Machine-learning estimates, not calculations

film of Pnma NdScO3(001) on F-43m ZnSe(110); ML-estimated r2SCAN+rVV10; work of separation 1.2 J/m^2
film of R-3m RbLuS2(0001) on P63/mmc MoTe2(0001); ML-estimated r2SCAN+rVV10; work of separation 0.2 J/m^2
P4/nmm LaOCl(001) on P-62m SrAs(10-10); ML-estimated r2SCAN+rVV10; work of separation 0.6 J/m^2
film of P-3m1 PtTe2(0001) on Fm-3m SrF2(110); ML-estimated r2SCAN+rVV10 (remark: this method failed a lab check: work of separation); work of separation 0.2 J/m^2
film of Pm-3m BaSnO3(100) on R-3m Bi2Se3(0001); ML-estimated r2SCAN+rVV10; work of separation 0.3 J/m^2
film of I4/mmm Pt2Si(100) on Pm-3m RuAl(100); ML-estimated r2SCAN+rVV10; work of separation 4.1 J/m^2
film of Fm-3m LiF(100) on Pa-3 RuTe2(110); ML-estimated r2SCAN+rVV10; work of separation 0.2 J/m^2
Pm-3m Ti3AlC(100) on P63/mmc Ta2GaC(0001); ML-estimated r2SCAN+rVV10; work of separation 4.5 J/m^2
film of Fm-3m Ir(110) on I-43d Cu15Si4(110); ML-estimated r2SCAN+rVV10; work of separation 4.8 J/m^2
film of Cmcm ZrSi2(021) on Immm Nb3B4(001); ML-estimated r2SCAN+rVV10; work of separation 3.9 J/m^2
film of Cmcm NiB(111) on P63/mmc Zr(0001); ML-estimated r2SCAN+rVV10; work of separation 4.4 J/m^2
film of Fd-3m Bi2Ru2O7(100) on P42/mnm TaO2(110); ML-estimated r2SCAN+rVV10; work of separation 2 J/m^2
Cu3Au(111) on top of Ta2Si(112) (CuAl2 type); ML-estimated r2SCAN+rVV10 (remark: this method has passed no lab check, and failed one on pairs that react); work of separation 3.2 J/m^2
film of Pna21 BiInO3(010) on I23 Bi12GeO20(110); ML-estimated r2SCAN+rVV10; work of separation 0.7 J/m^2
La(111) on top of NaF(110) (rock salt type); ML-estimated r2SCAN+rVV10 (remark: this method failed a lab check: a work of adhesion's change between two substrates); work of separation 0.8 J/m^2
C2/m CoGe(100) on P-3m1 MgBr2(0001); ML-estimated r2SCAN+rVV10 (remark: this method failed a lab check: work of separation); work of separation 0.2 J/m^2
film of P63/mmc CrSb(10-10) on Fm-3m Pt(110); ML-estimated r2SCAN+rVV10; work of separation 3.6 J/m^2
film of Pm-3m TmIn3(111) on Fm-3m NbC(100); ML-estimated r2SCAN+rVV10; work of separation 1.6 J/m^2
film of Pm-3m LaSn3(111) on Pm-3n Nb3Te(111); ML-estimated r2SCAN+rVV10; work of separation 2.6 J/m^2
film of P42/mnm MgSb2O6(100) on Ibam Ba2ZnAs2(010); ML-estimated r2SCAN+rVV10; work of separation 1.2 J/m^2
Pt3Sn(111) on top of VC(110) (rock salt type); ML-estimated r2SCAN+rVV10 (remark: this method has passed no lab check, and failed one on pairs that react); work of separation 3.7 J/m^2
film of Pm-3n W(110) on Pm-3m Mg3NF3(100); ML-estimated r2SCAN+rVV10 (remark: this method failed a lab check: work of separation); work of separation 1.7 J/m^2
Pa-3 PtP2(100) on Cmc21 BaZnF4(010); ML-estimated r2SCAN+rVV10; work of separation 0.4 J/m^2
film of C2/m GaTe(20-1) on Pmc21 AlGaN2(010) [wurtzite (10-10)]; ML-estimated r2SCAN+rVV10; work of separation 0.3 J/m^2